K6SbAs2F15 (Cmcm) was studied in ML-r2SCAN, where its optical permittivity ε_opt equals 2.21.

Within ML-r2SCAN and PBEsol+U, RaFeAsF (I4/mmm) is found to have a static dielectric constant ε_0 of 21.8.

Tb2BaGe4O12 (Cc) (T/K = 300) was studied in ML-r2SCAN, where its isotopically pure lattice thermal conductivity equals 1.95 W/(m·K).

the Fe-Mo-Au compound FeMoAu2 (P4/mmm) was studied in ML-r2SCAN, where its ω_p equals 5.05 eV.

Sr in Rh at 650 K was studied in ML-r2SCAN, where its grain boundary segregation free energy equals -1.83 eV.

S and Mo on each other's sites in Mo7ReS16 (Amm2) (charge: 0) was studied in ML-r2SCAN, where its formation energy of a close antisite pair equals 7.09 eV.

Within ML-r2SCAN+U on a learned potential's paths, O migration by the interstitial mechanism in Sr4Ca6Cu3Ni2Mo5O30 (Fm-3m) (path: the easiest) is found to have an E_m of 1.24 eV.

amorphous In24.4Si5.7Sn5.7Zn2.3O61.8 was studied in ML-r2SCAN (remark: a learned potential made the glass), where its static relative permittivity equals 14.0.